Estimates, from a fitted model

# ML-estimated linear thermal expansion coefficient [ppm/°C]; ML-estimated melting temperature T_m [K]; ML-estimated volume per atom [Å³ per atom]; ML-estimated Debye temperature [K]
Y2PdC2 11, 1900, 16.5, 348
CuAu2 15, 1300, 15.3, 204
Y11Ta3O24 9, 2500, 13.3, 498
Mn2Sb0.8Bi0.2 28, 1200, 18.3, 215
SrZn2Ga4S9 9, 1400, 22, 302
MnAg5 20, 1100, 17.1, 221
Fe1.6As0.4 11, 1200, 12.5, 284
Al1.002Co0.0029Cr0.0002HO2 (space group Pnma, #62) 9, 1400, 7.3, 976
MnCo1.8Fe0.2O4 11, 1700, 10.1, 485
Sc2Pd (space group I4/mcm, #140) 13, 1500, 20, 274
BeP 8, 1600, 13.0, 731
Ca3SrNaMnO8 15, 1500, 13.3, 434
Li3SbS4 (space group I-43m) 20, 960, 21, 274
Co2SnN 12, 1200, 12.2, 356
NaCrS2O6 20, 1000, 13.0, 381
As0.5S8.1Bi7.5 16, 940, 26, 170